The following values are all machine-learning estimates of the named functional's results, rather than calculations or measurements. Some random noise has been added.

Using ML-estimated HSE06, we find that the pairing energy (isolated neutral defects minus neutral pair, positive if bound) for Al on the B sublattice directly beside an interstitial Co atom in cubic BN is 1.0 eV.
Here the segregation energy (final minus initial energy as the dopant leaves the semiconductor interior for the best interface site) for the Sc_i defect at the junction of amorphous TiO2 and Ge(001) (remark: an idealized interface; a learned potential made the glass) is given by ML-estimated r2SCAN as -6.3 eV.
If ML-estimated r2SCAN+rVV10 is used for TiN(001) (rock salt structure) coated with Mg(0001), with a sheet density of 1.1e15 F atoms per cm² at the boundary (remark: this method has passed no lab check, and failed one on pairs that react), the resulting impurity-modified work of separation is about 0.94 J/m².
In this work, the work of separation after relaxation for the Au(001)/TaB(101) (CrB structure) boundary decorated with F at 3.8 atoms per nm² (remark: this method has passed no lab check, and failed one on pairs that react) at the ML-estimated r2SCAN+rVV10 level is about 1.95 J/m2.
For Sr(001) deposited over C at 10.3 atoms per nm² on BaO-ended BaZrO3(001) (cubic perovskite structure) (remark: not checked against measurements), the ML-estimated r2SCAN work of adhesion (energy per area to part the interface into relaxed surfaces, leaving the impurity where the energy is lower) is 0.63 J/m².
When an interstitial Pd atom held at a vacancy decorated with one Ge on adjacent substitutional sites in silicon (remark: all defects neutral) is treated with ML-estimated HSE06, the interstitial trapping energy is 3.9 eV.
Using ML-estimated r2SCAN, we find that the impurity-modified work of separation for the Au(111)/MoN-ended MoN(11-20) (δ-MoN structure) boundary decorated with 9.9e14 Zr atoms per square centimetre (remark: not checked against measurements) is 3.05 J/m².
The predicted defect-pair binding energy (all species neutral, positive for attraction) for germanium containing Sr substituting for Ge and Li at a site normally held by Ge as nearest neighbours, using ML-estimated HSE06, is 2.7 eV.
Here the solute segregation energy (energy with the dopant at its preferred interface site less that with it in the semiconductor) for the CoSi (FeSi type)/SiGe(110) heterointerface hosting the Fe_i defect (remark: an idealized interface) is given by ML-estimated r2SCAN as about -2.9 eV.
Within the ML-estimated r2SCAN approximation, the segregation energy (final minus initial energy as the dopant leaves the semiconductor interior for the best interface site) for an interstitial vanadium atom placed at the Pd-on-SiGe(110) interface (remark: an idealized interface) takes the value -2.9 eV.
The ML-estimated r2SCAN number for the dopant segregation energy (best interface site relative to the semiconductor interior, negative if the interface is preferred) of the Zr_i defect at the junction of Re and Si(111) (remark: an idealized interface) is -0.7 eV.
ML-estimated r2SCAN+rVV10 relaxed separation work (lower of the values for leaving the impurity on the film or on the substrate) for the RuAl(110)/CrB-type NbB(111) boundary decorated with H at 6.5 atoms per nm² (remark: this method has passed no lab check, and failed one on pairs that react): about 3.3 J/m².
The ML-estimated HSE06 number for the pair binding energy (neutral charge states, negative if unbound) of a single B atom replacing Ge paired with an extra Au atom between lattice sites at nearest-neighbour distance in Ge (Fd-3m) is 0.8 eV.
Question: For substitutional Si on the Ge site at the junction of Ti2N and Ge(001) (remark: an idealized interface), what is the solute segregation energy (energy with the dopant at its preferred interface site less that with it in the semiconductor) in ML-estimated r2SCAN? Answer: 0.04 eV.
The value we adopt for the ML-estimated r2SCAN separation energy per unit area (after relaxation, impurity kept on the side that minimizes the energy) of Ir(111) in contact with wurtzite-type ZnO(10-10) across an interface containing Cl at 6.0 atoms per nm² (remark: not checked against measurements) is 0.53 J/m2.
Q: What is the ML-estimated r2SCAN segregation energy (minimum dopant energy over interface sites minus its energy within the semiconductor) for one Bi atom in place of a host Si atom at the Si(001) face beneath a layer of Ti2AlN (MAX phase) (remark: an idealized interface)? A: -1.15 eV.
